Estimates, from a fitted model

# ML-estimated forbidden gap [eV]; ML-estimated elastic modulus [GPa]; ML-estimated volume per atom [Å³]; ML-estimated static dielectric constant; ML-estimated melting point [K]
Zn0.82Mg0.18Se: 2.89, 68, 23.3, 8.8, 1600
PrLaSe2O: 1.97, 88, 23.6, 23.4, 1800
Cs2Mo0.03W0.97S4: 2.54, 15.7, 33.0, 7.9, 970
K0.8Li1.2SO4: 7.92, 46.9, 13.51, 5.7, 1000
CdCu2Sn0.57Ge0.43Se4: 1.02, 59, 23.7, 12.7, 1000
YNaSe2: 3.23, 65, 25.4, 12.3, 1700
LiTa3(RuO3)4: 1.34, 198, 10.87, 20.2, 1700
Cs2AgNdCl6: 4.74, 27.2, 31.5, 9.7, 950
Eu0.2HLiNd1.8O3: 2.16, 146, 12.00, 22.4, 1600
Ga3GdTe6: 0.79, 45.0, 30.7, 16.1, 1100
Zn0.93Na0.07O: 3.18, 104, 12.25, 8.7, 1900
NaSb2.55As0.45F10: 4.93, 28.3, 15.99, 10.4, 560
PdInSeCl2: 1.89, 31.0, 24.5, 10.1, 780
CsTaN2: 2.53, 82, 21.0, 15.7, 1700
Cu3Sb0.13Sn0.87S4: 1.00, 69, 19.58, 11.7, 1000
Sr2.71La0.29Si0.5Bi2.5Se8: 0.92, 50, 28.5, 49.3, 1300
Na9Bi13S24: 1.02, 53, 24.5, 59, 1000
Na2Pr2ZnAu2F16: 3.38, 49.0, 14.54, 6.4, 860
Cs0.85K0.15Tl0.84Br3: 2.11, 15.4, 38.6, 12.9, 640
GaAs0.6Sb0.4: 0.80, 98, 24.9, 14.7, 1100
In0.8Sn0.2Te: 0.41, 41.2, 31.1, 41.1, 860
Sn0.88Co0.12O2 [P4_2/mnm]: 3.36, 251, 11.54, 13.0, 2000
In3ReBiPb3O14: 2.47, 98, 14.04, 43.8, 1300
RbAs5S8: 2.16, 27.6, 24.8, 15.1, 670
Ba4Al2Se2S5: 3.24, 56, 27.7, 11.6, 1500
B0.135Ga0.365In0.495Al0.005P: 1.80, 111, 21.3, 12.9, 1300
Na2MgF4 [Pbam]: 10.63, 79, 11.91, 6.1, 1100
TaAg3S4: 2.61, 26.5, 25.0, 5.4, 1100
EuMgSiS4: 2.65, 62, 22.7, 9.3, 1400
Cu0.04Zn0.96Bi2O6: 1.65, 143, 12.76, 16.7, 1200
LiTa0.6Sb0.4O3: 4.24, 198, 10.53, 27.2, 1700
In0.2Ga0.8P [F-43m]: 2.24, 122, 21.3, 11.4, 1500